Q: What does ML-DFT-r2SCAN give for a (100) slab of monoclinic Mg2Sn3O8 (#12)?
A: The surface energy γ is 0.72 J m⁻².